ML estimates

Calculations on Cd₂HfSiS₆ in P2₁/c with ML-HSE06 yield an estimated bandgap of 2.64 eV.
Calculations on Sr4BiSbO in Cmcm with ML-PBEsol yield a modulus of rigidity (G) of 27.5 GPa.
Calculations on amorphous Te64Y16Ta12Si8 oxide with ML-r2SCAN with HSE06's shift (remark: a learned potential made the glass; this method failed a lab check) yield an estimated Eg (Tauc) of 3.80 eV.
With ML-r2SCAN+rVV10, we obtain for YIn₁₁N₁₂ (yttrium indium nitride) in C2 an estimated bandgap of 0.31 eV.
With ML-r2SCAN, we obtain for amorphous strontium hafnium oxynitride (Hf/(Sr+Hf) = 0.5, N/(N+O) = 0.26) (remark: a learned potential made the glass) a static k value of 15.7.
Calculations on the interface of Bi₀.₅La₀.₅InO₃ with SrSnO₃, pseudomorphic on SrTi₀.₅Ge₀.₅O₃(001) with an ML model of a dielectric-dependent hybrid+SOC (remark: this method failed a lab check) yield a hole barrier from La₀.₅Bi₀.₅InO₃ into SrSnO₃ of 1.62 eV.
Calculations on PbTe (110) (Fm3̄m) covered by ZrGeTe₄ (010) (Cmc2₁) with ML-r2SCAN+rVV10 (remark: this method failed a lab check) yield a work of separation of 0.31 J/m^2.
With ML-r2SCAN, we obtain for Zr₁₀Cu₃Ni₂O₂₅ (zirconium copper nickel oxide) in P2₁/m an electron effective mass m* of 9.1 m_e.